compound	symmetry	case	method	migration barrier [eV]
Sr2Hf7O16	R-3, no. 148	O vacancy diffusion, ion charge: -2, path: the easiest	ML-HSE06 on a learned potential's paths	0.86